Surrogate-model predictions

Within ML-r2SCAN+rVV10, Ru(0001) on ZrO2(111) (baddeleyite structure) (remark: this method failed a lab check: a work of adhesion's change between two substrates) is found to have a work of separation of 1.53 J/m². K$_{2}$Pt (111) covered by Mo$_{2}$GaC (0001) was studied in ML-r2SCAN+rVV10 (remark: this method failed a lab check: work of separation), where its work of separation equals 1.87 J/m². Within ML-r2SCAN+rVV10, InGaAs$_{2}$ (100) [zincblende (110)] covered by tetragonal PbTiO$_{3}$ (100) is found to have a work of separation of 0.73 J/m². Sr$_{3}$As$_{4}$ (010) covered by PbSe (100) was studied in ML-r2SCAN+rVV10, where its work of separation equals 0.7 J/m². HoMg (110) covered by Nb (110) was studied in ML-r2SCAN+rVV10, where its work of separation equals 2.88 J/m². Within ML-r2SCAN+rVV10, NbPd$_{3}$ (001) covered by V$_{8}$N (100) is found to have a work of separation of 5.18 J/m². I4/mmm Gd2BiO2(101) on P63/mmc Co(0001) was studied in ML-r2SCAN+rVV10, where its work of separation equals 1.82 J/m². Within ML-r2SCAN+rVV10, Fm-3m RbF(100) on Pa-3 FeS2(100) is found to have a work of separation of 0.34 J/m². Within ML-r2SCAN+rVV10, Nd$_{2}$O$_{3}$ (01$\bar{1}$1) covered by RhTe (10$\bar{1}$1) (remark: this method failed a lab check: work of separation) is found to have a work of separation of 1.2 J/m². LiTl (100) covered by TiSe (10$\bar{1}$0) was studied in ML-r2SCAN+rVV10, where its work of separation equals 0.95 J/m². V (110)/Si-terminated La$_{2}$SiO$_{5}$ (010) (X1 oxyorthosilicate type) was studied in ML-r2SCAN+rVV10 (remark: this method failed a lab check: a work of adhesion's change between two substrates), where its work of separation equals 1.62 J/m². Within ML-r2SCAN+rVV10, cubic CsPbBr$_{3}$ (110) covered by Al (110) (remark: this method failed a lab check: work of separation) is found to have a work of separation of 0.43 J/m². Nb(110) on SnO(001) (litharge structure) was studied in ML-r2SCAN+rVV10 (remark: this method failed a lab check: a work of adhesion's change between two substrates), where its work of separation equals 1.45 J/m². MgAl$_{2}$Se$_{4}$ (0001) covered by BAs (111)A was studied in ML-r2SCAN+rVV10, where its work of separation equals 0.27 J/m². AgMg (110)/Mg-terminated KMgF$_{3}$ (001) (cubic perovskite type) was studied in ML-r2SCAN+rVV10 (remark: this method failed a lab check: a work of adhesion's change between two substrates), where its work of separation equals 0.59 J/m². Within ML-r2SCAN+rVV10, NiSb$_{2}$ (010) covered by VB$_{2}$ (10$\bar{1}$1) is found to have a work of separation of 1.35 J/m².